Ba₆As₂S₃ (space group R3̄c) | ML-hybrid DFT (HSE06) | predicted band-gap energy: 1.7 eV
Ta₂As₄O₁₁ (space group P1̄) | ML-G0W0 with spin-orbit coupling | predicted band-gap energy: 5.2 eV
wurtz-stannite Ag₂CdSiS₄ | ML-GW (G0W0 from r2SCAN) | predicted band-gap energy: 2.3 eV
ordered SnSe₀.₅S₀.₅ (space group Pmn2₁) | ML-hybrid DFT (HSE06) | predicted band-gap energy: 1.0 eV
Sc₂SnSe₅ (space group C2/m) | ML-hybrid DFT (HSE06) | predicted band-gap energy: 1.0 eV
K4Ru2OCl10 (space group I4/mmm) | ML-hybrid DFT (HSE06) | predicted band-gap energy: 1.7 eV
HfTaVIr3Ge2Bi (space group Cm) | ML-G0W0 with spin-orbit coupling | predicted band-gap energy: 0.9 eV
Se₁₄H₂₄CuN₂O₁₀S₄ (space group P1̄) | ML-hybrid DFT (HSE06) | predicted band-gap energy: 2.5 eV
Ba₂SnSe₃F₂ (space group Pnma) | ML-hybrid DFT (HSE06) | predicted band-gap energy: 2.7 eV
ordered Mg₀.₅Hg₀.₅S (space group R3m) | ML-hybrid DFT (HSE06) | predicted band-gap energy: 1.7 eV
Na₂Li₁₀Sr₇B₄₈F₁₂ (space group P4/mmm) | ML-hybrid DFT (HSE06) | predicted band-gap energy: 0.0 eV
Ho₂WO₆ (space group R3) | an ML model of an optimally tuned hybrid with spin-orbit coupling (remark: 4f levels left out) | predicted band-gap energy: 5.3 eV